# Approximate values from a learned model for possibly hypothetical materials

Calculations on AlGaAs2 with a Hf0.7Ta0.3O2.15 overlayer with ML-r2SCAN with hybrid band edges (remark: a learned potential made the glass; this method failed a lab check) yield a conduction band offset (Hf0.7Ta0.3O2.15 relative to AlGaAs2) of 0.95 eV.
With ML-r2SCAN+U, we obtain for a neutral O monovacancy in monoclinic O53Ti24V2 (space group No. 5) (O-rich conditions) an energy of formation of 1.26 eV.
Calculations on trigonal GeN4NbSc (space group No. 162) with ML-DFT-HSE06 yield an estimated bandgap energy of 1.04 eV.
Calculations on a tetragonal CsN3(112)/trigonal ZrSe2(0001) stack with ML-r2SCAN+rVV10 (remark: this method failed a lab check) yield a work of separation W_sep of 0.26 J m⁻².
With ML-r2SCAN+rVV10, we obtain for monoclinic IPrTe (space group No. 14) a bulk modulus B of 28.6 GPa.
Calculations on a (10-10)-oriented surface of trigonal Ir7N2 (space group No. 164) with ML-DFT-r2SCAN yield a γ_surf of 2.34 J m⁻².
Calculations on monoclinic F4FeNbO2 (space group No. 7) with ML-r2SCAN+U+rVV10 yield a formation energy per atom of -2.84 eV atom⁻¹.
With ML-HSE06 + SOC, we obtain for In0.875Ga0.125As/Si0.03125Ge0.96875 on AlAs(001) (remark: this method failed a lab check) a CBO (Si0.03125Ge0.96875 relative to In0.875Ga0.125As) of 0.52 eV.